Task: estimate the ML-r2SCAN with HSE06 band edges result for N(O) in Y4Si2O7S3 in I41/amd (in the growth that favours it most) (remark: further charges may be stable).
Answer: defect formation energy of the -1 charge state for E_F at the valence band edge 2.24 eV

Q: What does ML-r2SCAN+rVV10 with HSE06 band edges give for Mg(Pb) in AgCuPb2Te4 in I-4 (in the growth that favours it most) (remark: further charges may be stable)?
A: The defect formation energy of the -1 charge state for E_F at the valence band edge is 0.92 eV.

Q: What does ML-r2SCAN+rVV10 with HSE06 band edges give for N(Se) in Bi2MgSe4 in R-3m (in the growth that favours it most) (remark: further charges may be stable)?
A: The defect formation energy of the -1 charge state for E_F at the valence band edge is 3.21 eV.

Task: estimate the ML-r2SCAN with HSE06 band edges result for Fe on Sr's site in SrGa2O4 in P21/c (in the growth that favours it most) (remark: further charges may be stable).
Answer: defect formation energy of the -1 charge state for E_F at the valence band edge 6.17 eV

Task: estimate the ML-r2SCAN+rVV10 with HSE06 band edges result for Al(Si) in Cu2CdSiTe4 in I-42m (in the growth that favours it most) (remark: further charges may be stable).
Answer: defect formation energy of the -1 charge state for E_F at the valence band edge 0.63 eV

Task: estimate the ML-r2SCAN+rVV10 with HSE06 band edges result for Mo(Zn) in ordered Hg0.25Zn0.75Te in Pmn21 (in the growth that favours it most) (remark: further charges may be stable).
Answer: defect formation energy of the -1 charge state for E_F at the valence band edge 3.79 eV

Task: estimate the ML-r2SCAN with HSE06 band edges result for v(Ca) in K3CaZn2F9 in P-3m1 (in the growth that favours it most) (remark: further charges may be stable).
Answer: defect formation energy of the -1 charge state for E_F at the valence band edge 4.17 eV

Q: What does ML-r2SCAN with HSE06 band edges give for Sn(In) in barium indium niobate (Ba2InNbO6) in Fm-3m (in the growth that favours it most) (remark: further charges may be stable)?
A: The defect formation energy of the -1 charge state for E_F at the valence band edge is 5.48 eV.

Task: estimate the ML-r2SCAN with HSE06 band edges result for Cl(Te) in Zn3TeS2 in Cc (in the growth that favours it most) (remark: further charges may be stable).
Answer: defect formation energy of the -1 charge state for E_F at the valence band edge 3.87 eV

Task: estimate the ML-r2SCAN with HSE06 band edges result for Al on Cd's site in CdMgGe2As4 in I-4 (in the growth that favours it most) (remark: further charges may be stable).
Answer: defect formation energy of the -1 charge state for E_F at the valence band edge 2.79 eV

Task: estimate the ML-r2SCAN with HSE06 band edges result for O(S) in cadmium sulfide (CdS) in F-43m (in the growth that favours it most) (remark: further charges may be stable).
Answer: defect formation energy of the -1 charge state for E_F at the valence band edge 3.50 eV

Q: What does ML-r2SCAN with HSE06 band edges give for F(i) in CrOF in R-3m (in the growth that favours it most) (remark: further charges may be stable)?
A: The defect formation energy of the -1 charge state for E_F at the valence band edge is 4.89 eV.

Q: What does ML-r2SCAN with HSE06 band edges give for Ti on Al's site in Ca4Al2Si2O11 in C2 (in the growth that favours it most) (remark: further charges may be stable)?
A: The defect formation energy of the -1 charge state for E_F at the valence band edge is 6.43 eV.

Q: What does ML-r2SCAN with HSE06 band edges give for Co on Nb's site in CsNbB2O6 in Pmn21 (in the growth that favours it most) (remark: further charges may be stable)?
A: The defect formation energy of the -1 charge state for E_F at the valence band edge is 4.40 eV.

Q: What does ML-r2SCAN with HSE06 band edges give for Al on Ge's site in Ge(SeS3)2 in P21/c (in the growth that favours it most) (remark: further charges may be stable)?
A: The defect formation energy of the -1 charge state for E_F at the valence band edge is 1.61 eV.

Task: estimate the ML-r2SCAN with HSE06 band edges result for Mo(Ta) in Ta2Pt3Se8 in Pbam (in the growth that favours it most) (remark: further charges may be stable).
Answer: defect formation energy of the -1 charge state for E_F at the valence band edge 2.05 eV